Crystal  Symmetry  Theory  Phonon contribution to the Helmholtz free energy (T = 50 K) [meV/atom]
CuPd<sub>3</sub>C<sub>2</sub>  R-3m, No. 166  ML-r2SCAN meta-GGA  53.1
AgCrF<sub>6</sub>  P-1, No. 2  ML-r2SCAN meta-GGA  53.9
Cs2PdF6  P42/mnm  ML-r2SCAN meta-GGA  42.8
CrNi  Pm-3m  ML-r2SCAN meta-GGA  37.6
WGd<sub>5</sub>  P6<sub>3</sub>22, No. 182  ML-r2SCAN meta-GGA  15.5
Sr<sub>2</sub>CoB<sub>6</sub>O<sub>12</sub>  P6<sub>3</sub>/mmc, No. 194  ML-r²SCAN+U  109.5
NaYZnSe<sub>3</sub>  Cmcm, No. 63  ML-r²SCAN+rVV10  24.1
Sc<sub>4</sub>HfN<sub>4</sub>  I4/m, No. 87  ML-r2SCAN meta-GGA  64.6
NaInTe<sub>2</sub>  R-3m, No. 166  ML-r2SCAN meta-GGA  16.4
Ca<sub>5</sub>CoO<sub>6</sub>  C2/m, No. 12  ML-r²SCAN+U  54.4
C<sub>12</sub>H<sub>17</sub>NO<sub>4</sub>  C2/c, No. 15  ML-r2SCAN meta-GGA  208.4
Ca<sub>7</sub>La<sub>7</sub>Sn<sub>6</sub>  P6<sub>3</sub>mc, No. 186  ML-r2SCAN meta-GGA  18.3